These calculated values have been blurred a little, so none is exact

approximate DFT (r2SCAN) predicts that diffusion of interstitial carbon in bixbyite scandium oxide (q=+4) has a ΔE$_m$ for 3D migration of 1.83 eV.